According to ML-HSE06 hybrid DFT, K<sub>2</sub>Mg<sub>5</sub>SnO<sub>8</sub> (R-3m, no. 166) has a volume of 12 A^3/atom.
According to ML-r2SCAN+rVV10, Ba3CaHf3ThAs8 (R-3m) has a volume of 27 A^3/atom.
At the ML-r2SCAN+rVV10 level, La<sub>4</sub>Gd<sub>2</sub>YAl<sub>3</sub>B<sub>2</sub>O<sub>18</sub> (Fdd2, no. 43) shows a volume of 12 A^3/atom.
According to ML-r2SCAN meta-GGA, Ag<sub>3</sub>Te (Pmmn, no. 59) has a volume of 21 A^3/atom.
At the ML-r2SCAN meta-GGA level, Ba<sub>2</sub>ZnO<sub>2</sub>(SO<sub>4</sub>) (Cmme, no. 67) shows a volume of 15 A^3/atom.
According to ML-r2SCAN meta-GGA, TiGa3Si2 (Pmma) has a volume of 16 A^3/atom.
According to ML-HSE06 hybrid DFT, ScTaO4 (Cmc21) has a volume of 12 A^3/atom.
At the ML-r2SCAN meta-GGA level, Y<sub>11</sub>Sc<sub>4</sub>Si<sub>6</sub> (C2/m, no. 12) shows a volume of 25 A^3/atom.
According to ML-r2SCAN meta-GGA, V<sub>2</sub>AgAu<sub>9</sub> (P4/mmm, no. 123) has a volume of 17 A^3/atom.
At the ML-r2SCAN meta-GGA level, TiPd5In4 (Cmmm) shows a volume of 17 A^3/atom.
According to ML-r2SCAN meta-GGA, ordered Sr<sub>0.8</sub>Ca<sub>0.2</sub>ZrO<sub>3</sub> (Cmmm, no. 65) has a volume of 14 A^3/atom.
At the ML-r2SCAN meta-GGA level, Ca<sub>8</sub>Mn<sub>15</sub>BeP<sub>16</sub> (P1, no. 1) shows a volume of 19 A^3/atom.